Estimated by a model fitted to DFT

| Compound | Space group | Case | Theory | Result |
|---|---|---|---|---|
| baddeleyite-type HfO2 | - | nearest-neighbor pair of a Be interstitial and Fe at a Hf site | estimated HSE06 | fixed-charge binding energy for Fe_Hf(-2) + Be_i(0) → Fe_Hf–Be_i(-2) 0.69 eV |
| wurtzite AlN | P63mc | manganese on the aluminum site paired with yttrium on the aluminum site | ML-predicted HSE06 | pair binding energy (Mn_Al(+1) + Y_Al(0) → Mn_Al–Y_Al(+1)) 0.22 eV |
| InGaZnO4 | P2/m | As on Ga's site next to Nb on Zn's site, an ordered alloy | estimated HSE06 | binding energy (positive if they attract) (Fermi level at the valence band's top) -1.54 eV |
| 4H-SiC | - | single Bi atom replacing C paired with N occupying one Si site at nearest-neighbour distance | surrogate HSE06 | neutral-state association energy 2.92 eV |